Output of a DFT surrogate for materials that may not exist (not simulated directly)

With ML-r2SCAN meta-GGA, we obtain for CaSiN2 (calcium silicon nitride) (#33) a lattice contribution to the static dielectric constant of 7.7.